Machine-learning estimates for real and hypothetical materials (not calculations):

When Si14Ge2H8PtN2O (R3m, rhombohedral) is calculated with ML-r2SCAN+rVV10, the mean electron effective mass is 0.5 m_e. When Mn4ZnHg3S3O9 (I-4m2) is calculated with ML-r2SCAN, the mean electron effective mass is 0.4 m_e. When Mg5Si2N6 (C2/m, monoclinic) is calculated with ML-r2SCAN, the mean electron effective mass is 0.3 m_e. When Ag2CdF3Cl (P21/c) is calculated with ML-r2SCAN+rVV10, the mean electron effective mass is 0.4 m_e. When Ba4Tm3F17 (P1, triclinic) is calculated with ML-r2SCAN, the mean electron effective mass is 0.6 m_e. When Sr3Tm2O8 (C2) is calculated with ML-r2SCAN+U, the mean electron effective mass is 1.4 m_e. When Cd3In4Se9 (Pccn, orthorhombic) is calculated with ML-r2SCAN+rVV10, the mean electron effective mass is 0.14 m_e. We ran ML-r2SCAN+rVV10 on Sc4Bi2Te9 (Pnma, orthorhombic) and found that its mean electron effective mass is 0.9 m_e. We ran ML-r2SCAN+rVV10 on Rb2TlSbBr6 (P21, monoclinic) and found that its mean electron effective mass is 0.6 m_e. We ran ML-r2SCAN+rVV10 on La7ZrCl12 (R-3, rhombohedral) and found that its mean electron effective mass is 2.7 m_e. When Tl4BaNp3O12 (Im-3m, cubic) is calculated with ML-r2SCAN, the mean electron effective mass is 4 m_e. We ran ML-r2SCAN+U on RaTl2FeF6 (P-4, tetragonal) and found that its mean electron effective mass is 0.6 m_e. We ran ML-r2SCAN+rVV10 on GeTeSe (I41/acd, tetragonal) and found that its mean electron effective mass is 0.6 m_e. When CuBe2BS4 (Pmn21, orthorhombic) is calculated with ML-r2SCAN+rVV10, the mean electron effective mass is 0.6 m_e. When Zn4Ga6O12S (I-43m) is calculated with ML-r2SCAN, the mean electron effective mass is 0.3 m_e. When Cs2SeBr4 (I4/mmm) is calculated with ML-r2SCAN+rVV10, the mean electron effective mass is 0.7 m_e.